Estimates from a network trained on simulations (not first-principles results).

With ML-r²SCAN+rVV10 with HSE06 band edges, we obtain for Te(i) in Cd12BiSbTe3S12 (P2) (optimal growth conditions for forming the defect) (remark: further charges may be stable) a formation energy for EF in the middle of the band gap of 1.63 eV.
Calculations on Ra2MgSe3 (P6/m) with ML-evGW0 yield a predicted E_gap of 3.89 eV.
With ML-r2SCAN meta-GGA, we obtain for B in Al at 850 K a Gibbs energy of GB segregation of -0.76 eV.
Calculations on Ge12Se37Te51 glass with ML-r²SCAN+D3 (remark: a learned potential made the glass) yield a predicted electronic band gap ignoring tail states of 1.14 eV.
Calculations on Fm-3m Na2S(111) on I4/mmm Sr2TiO4(110) with ML-r²SCAN+rVV10 with HSE06 band edges yield a valence band offset (Na2S relative to Sr2TiO4) of 1.19 eV.
Calculations on a (10-11)-oriented NiAl3Ge3 surface (R3m) with ML-r2SCAN meta-GGA yield a *CO adsorption energy ΔE from r2SCAN of -1.08 eV.
Calculations on Ge25P6Te69 glass with ML-r²SCAN with HSE06's shift (remark: a learned potential made the glass; this method failed a lab check) yield a predicted Tauc gap energy ET of 0.54 eV.
With ML-r²SCAN+rVV10 with HSE06 band edges, we obtain for the Pd(100)/monolayer PtSe2 junction (remark: this method failed a lab check) an n-type barrier height of 1.12 eV.
With ML-r2SCAN meta-GGA, we obtain for GdMnPd4 (Cmcm) a modulus of rigidity of 42.9 GPa.
With ML-r2SCAN meta-GGA, we obtain for a (10-14)-oriented SrZrAs2 surface (R-3m) a WF of 3.80 eV.
Calculations on HfGa3 on CdTe(001) with ML-r2SCAN meta-GGA yield an interfacial energy per unit area (γ_int) of 0.79 J/m^2.
With ML-r²SCAN+rVV10 with HSE06 band edges, we obtain for tetragonal WSi2(001) deposited on trigonal PtSe2(0001) (remark: this method failed a lab check) an n-type barrier height of 0.37 eV.
With ML-r²SCAN+rVV10, we obtain for RbTlTe (P4/nmm) an isotropic average of the lattice thermal conductivity tensor at 300 K without isotopic disorder (phonon Boltzmann equation, r2SCAN meta-GGA) of 0.53 W/mK.
With ML-r2SCAN meta-GGA, we obtain for TmAu (Pm-3m) a modulus of rigidity of 37.6 GPa.
With ML-HSE06 hybrid DFT, we obtain for LaMgSn (P6_3/mmc) a predicted E_gap of 0.00 eV.
Calculations on Si0.91Mg0.09OxNy glass (N/(N+O) = 0.34) with ML-r2SCAN meta-GGA (remark: a learned potential made the glass) yield a predicted band gap Eg including band-tail states of 3.63 eV.
With ML-r²SCAN+rVV10 with HSE06 band edges, we obtain for Sc on As's site in ScAs3S6 (P21/m) (in the growth that favours it most) (remark: further charges may be stable) a formation energy for EF in the middle of the band gap of 0.17 eV.
Calculations on Pd(Br) in Rb2Pd(BrO3)6 (R-3) with ML-DD-RSH-CAM (remark: further charges may be stable) yield an E(0/-1) - E_VBM of 3.51 eV.
Calculations on LaAuO3 (P2_1/c) with ML-r²SCAN and HSE06 yield an ε(0) of 13.7.
With ML-r2SCAN meta-GGA, we obtain for a (212)-oriented CsBa2Nb3O10 surface (P4/mmm) (from the bulk band edges) a valence band maximum below the vacuum level of 5.56 eV.
Calculations on tetragonal BaNb4O6(001) deposited on tetragonal AgLaOS(001), lattice match 2 with ML-r²SCAN+rVV10 with HSE06 band edges (remark: this method failed a lab check) yield an n-type barrier height of 0.85 eV.
Calculations on a (10-10)-oriented LiTl3W2O8 surface (P6_3mc) with ML-r2SCAN meta-GGA yield a γ_surf of 0.23 J/m^2.
Calculations on C4H6CuN8 (P2_1/c) with ML-r²SCAN+rVV10 yield a ΔHf of 0.13 eV per atom.
Calculations on a (100)-oriented MnNi7 surface (P4/mmm) with ML-RPBE yield a WF of 4.34 eV.